This document contains no calculations or measurements, only machine-learned estimates of what each named method would give. Some random noise has been added.

When the hafnium-nitrogen pair (Hf_Ca–N_i) in fluorite calcium fluoride is treated with surrogate HSE06, the pairing energy (positive means attraction) for neutral pair from neutral constituents is about 5.8 eV.
For substitutional Fe complexed with an interstitial H atom in diamond-cubic Ge, surrogate HSE06 gives the association energy for neutral defects (energy cost of separating the pair) as 2.13 eV.
Note that the surrogate r2SCAN solute segregation energy (energy with the dopant at its preferred interface site less that with it in the semiconductor) for an extra Na atom between lattice sites at the buried interface of NiGa-covered germanium (001) (remark: an idealized interface) is -0.6 eV.
The binding energy of the complex (neutral pair from neutral constituents, isolated defects minus complex) that surrogate HSE06 assigns to interstitial Ti next to interstitial vanadium in MgO (Fm-3m) is 4.4 eV.
